Surrogate-model predictions

rutile ruthenium dioxide (110)/cubic niobium-germanium(100) stack by ML-predicted r2SCAN+rVV10 -> work of separation 4.5 J/m²
hexagonal indium nitride (11-20)/orthorhombic lanthanum yttrium oxide (001) stack by ML-predicted r2SCAN+rVV10 -> work of separation 1.7 J/m²